Estimated by a model fitted to DFT

ML-r²SCAN+rVV10 gives P-3m1 Li2CeN2(0001) on P42/nmc ZrO2(101) a work of interfacial separation of 1.3 J/m². ML-r²SCAN+rVV10 predicts that Nb<sub>2</sub>O<sub>5</sub>(100) [C2/c] covered by Pd<sub>2</sub>Ge(11-21) [P-62m] (remark: this method failed a lab check: work of separation) has a work of interfacial separation of 1 J/m².